{"formula": "FeTa3Te6", "sg": "P6322", "case": "Fe and Ta on each other's sites, charge: 0", "xc": "ML-r2SCAN meta-GGA", "swap energy ΔE_swap for two nearby atoms [eV]": 1.43}
{"formula": "In3ZrSi5 (indium zirconium silicide)", "sg": "P6_3/mcm, No. 193", "xc": "ML-r2SCAN+rVV10", "remark": "without LO-TO splitting", "highest-frequency Γ mode without LO–TO splitting [cm⁻¹]": 403}